A fitted model's guesses for possibly hypothetical materials (not first-principles results)

Task: estimate the ML-r2SCAN with HSE06 band edges result for La on Sr's site in SrMg3In8O16 (C2) (in the growth that favours it most) (remark: further charges may be stable).
Answer: defect formation enthalpy with the Fermi energy at midgap -1.35 eV

Task: estimate the ML-r2SCAN with HSE06 band edges result for F(O) in Sr2V2O7 (#12) (under the most favorable growth conditions for the defect) (remark: further charges may be stable).
Answer: defect formation enthalpy with the Fermi energy at midgap 0.39 eV

Task: estimate the ML-r2SCAN with HSE06 band edges result for Al(Zn) in Lu2Zn2O5 (#14) (under the most favorable growth conditions for the defect) (remark: further charges may be stable).
Answer: defect formation enthalpy with the Fermi energy at midgap -0.47 eV

Q: What does an ML model of the study of a defect (r2SCAN, against HSE06's band edges, with one trapped carrier's self-interaction removed) give for Cl(Se) in CdBe2Se3 (#43) (remark: further charges may be stable)?
A: The formation energy of the defect with the Fermi level at mid-gap, under growth conditions that favour it is 0.80 eV.

Task: estimate the ML-r2SCAN+rVV10 with HSE06 band edges result for Rb(Ti) in RbTiTe2 (#15) (under the most favorable growth conditions for the defect) (remark: further charges may be stable).
Answer: defect formation enthalpy with the Fermi energy at midgap 1.97 eV

Task: estimate the ML-r2SCAN with HSE06 band edges result for N on O's site in Ba2YSbO6 (Fm-3m) (in the growth that favours it most) (remark: further charges may be stable).
Answer: defect formation enthalpy with the Fermi energy at midgap 2.35 eV

Q: What does ML-r2SCAN with HSE06 band edges give for N(O) in beta-WO3 (#60) (under the most favorable growth conditions for the defect) (remark: further charges may be stable)?
A: The defect formation enthalpy with the Fermi energy at midgap is 3.03 eV.

Q: What does ML-r2SCAN with HSE06 band edges give for Cl(O) in MgGeO3 (#63) (under the most favorable growth conditions for the defect) (remark: further charges may be stable)?
A: The defect formation enthalpy with the Fermi energy at midgap is 2.47 eV.

Q: What does ML-r2SCAN+rVV10 with HSE06 band edges give for As on O's site in PbO (P4/nmm) (in the growth that favours it most) (remark: further charges may be stable)?
A: The defect formation enthalpy with the Fermi energy at midgap is 2.89 eV.

Task: estimate the ML model of the study of a defect (r2SCAN, against HSE06's band edges, with one trapped carrier's self-interaction removed) result for Ca(Br) in Li13P4N10Br3 (#143) (remark: further charges may be stable).
Answer: formation energy of the defect with the Fermi level at mid-gap, under growth conditions that favour it 2.74 eV

Q: What does an ML model of the study of a defect (r2SCAN+rVV10, against HSE06's band edges) give for N(S) in CdInGaS4 (#91) (remark: further charges may be stable)?
A: The formation energy of the defect with the Fermi level at mid-gap, under growth conditions that favour it is 2.87 eV.

Task: estimate the ML-r2SCAN with HSE06 band edges result for B on Sn's site in CdSnF6 (R-3) (in the growth that favours it most) (remark: further charges may be stable).
Answer: defect formation enthalpy with the Fermi energy at midgap 1.43 eV

Q: What does ML-r2SCAN with HSE06 band edges give for Ga on Zr's site in CuInZrSe3 (Cmcm) (in the growth that favours it most) (remark: further charges may be stable)?
A: The defect formation enthalpy with the Fermi energy at midgap is 0.62 eV.

Q: What does ML-r2SCAN with HSE06 band edges give for V(Ta) in Ba2TaN3 (#64) (under the most favorable growth conditions for the defect) (remark: further charges may be stable)?
A: The defect formation enthalpy with the Fermi energy at midgap is 3.39 eV.

Q: What does ML-r2SCAN with HSE06 band edges give for Y(Ba) in Ba2ZrO4 (#139) (under the most favorable growth conditions for the defect) (remark: further charges may be stable)?
A: The defect formation enthalpy with the Fermi energy at midgap is -0.14 eV.

Task: estimate the ML-r2SCAN with HSE06 band edges result for Zn on Si's site in CaZnSi2As4 (I-4) (in the growth that favours it most) (remark: further charges may be stable).
Answer: defect formation enthalpy with the Fermi energy at midgap 0.69 eV

Q: What does ML-r2SCAN with HSE06 band edges give for Al on Ti's site in B2Ti4O11 (C2/c) (in the growth that favours it most) (remark: further charges may be stable)?
A: The defect formation enthalpy with the Fermi energy at midgap is 0.60 eV.

Q: What does ML-r2SCAN with HSE06 band edges give for V(B) in PtB4O7 (#31) (under the most favorable growth conditions for the defect) (remark: further charges may be stable)?
A: The defect formation enthalpy with the Fermi energy at midgap is 1.61 eV.

Q: What does ML-r2SCAN with HSE06 band edges give for P on Si's site in Ag2ZnSiSe4 (I-4) (in the growth that favours it most) (remark: further charges may be stable)?
A: The defect formation enthalpy with the Fermi energy at midgap is 0.79 eV.

Q: What does ML-r2SCAN with HSE06 band edges give for Mn on Be's site in Be2Si2As3P (C2) (in the growth that favours it most) (remark: further charges may be stable)?
A: The defect formation enthalpy with the Fermi energy at midgap is 0.52 eV.

Task: estimate the ML-r2SCAN with HSE06 band edges result for Br on Se's site in ZnSe (F-43m) (in the growth that favours it most) (remark: further charges may be stable).
Answer: defect formation enthalpy with the Fermi energy at midgap 0.14 eV

Q: What does ML-r2SCAN with HSE06 band edges give for As on Ge's site in Ca3Ge4 (P63/m) (in the growth that favours it most) (remark: further charges may be stable)?
A: The defect formation enthalpy with the Fermi energy at midgap is 0.52 eV.

Q: What does ML-r2SCAN with HSE06 band edges give for Cl(Br) in Li2MgBr4 (#65) (under the most favorable growth conditions for the defect) (remark: further charges may be stable)?
A: The defect formation enthalpy with the Fermi energy at midgap is 0.22 eV.

Task: estimate the ML-r2SCAN+rVV10 with HSE06 band edges result for Re(Mo) in MoSe2 (#160) (under the most favorable growth conditions for the defect) (remark: further charges may be stable).
Answer: defect formation enthalpy with the Fermi energy at midgap 0.62 eV

Q: What does an ML model of the study of a defect (r2SCAN+rVV10, against HSE06's band edges) give for Zr(Ge) in Sr4GeS2 (#141) (remark: further charges may be stable)?
A: The formation energy of the defect with the Fermi level at mid-gap, under growth conditions that favour it is 2.47 eV.

Task: estimate the ML-r2SCAN with HSE06 band edges result for Al(Mg) in CaMg2N2 (#164) (under the most favorable growth conditions for the defect) (remark: further charges may be stable).
Answer: defect formation enthalpy with the Fermi energy at midgap 0.00 eV

Q: What does an ML model of the study of a defect (r2SCAN, against HSE06's band edges) give for H(i) in YBeAlO4 (#62) (remark: further charges may be stable)?
A: The formation energy of the defect with the Fermi level at mid-gap, under growth conditions that favour it is 1.39 eV.

Q: What does ML-r2SCAN with HSE06 band edges give for V(Pb) in Mn2ZnPbSeS3 (#1) (under the most favorable growth conditions for the defect) (remark: further charges may be stable)?
A: The defect formation enthalpy with the Fermi energy at midgap is 0.47 eV.

Task: estimate the ML model of the study of a defect (r2SCAN+rVV10, against HSE06's band edges) result for Cl(i) in InP (#186) (remark: further charges may be stable).
Answer: formation energy of the defect with the Fermi level at mid-gap, under growth conditions that favour it 2.59 eV

Task: estimate the ML-r2SCAN+rVV10 with HSE06 band edges result for Ar(i) in In3GaAs4 (#215) (under the most favorable growth conditions for the defect) (remark: further charges may be stable).
Answer: defect formation enthalpy with the Fermi energy at midgap 3.17 eV

Q: What does ML-r2SCAN with HSE06 band edges give for H(i) in GaAlBN3 (#25) (under the most favorable growth conditions for the defect) (remark: further charges may be stable)?
A: The defect formation enthalpy with the Fermi energy at midgap is 1.53 eV.

Q: What does ML-r2SCAN with HSE06 band edges give for Br on O's site in TiSnO4 (I41md) (in the growth that favours it most) (remark: further charges may be stable)?
A: The defect formation enthalpy with the Fermi energy at midgap is 1.68 eV.